Surrogate-model predictions

[ML-HSE06] monoclinic HfO2, complex of W substituting for Hf and substitutional Se on the O site at nearest-neighbour separation: binding energy in the neutral charge state = 0.67 eV
[estimated HSE06] monoclinic ZrO2 (space group P21/c), substitutional Ca on the Zr site as a nearest neighbour of an interstitial Na atom: defect-pair binding energy for Ca_Zr(0) + Na_i(+1) → Ca_Zr–Na_i(+1) = 0.33 eV